crystal & method & Φ$_{Bn}$ [eV] \\
\hline
Cu(001)/ScPO$_4$(100) (zircon structure) interface & ML-r²SCAN+rVV10 with HSE06 band edges & 1.96 \\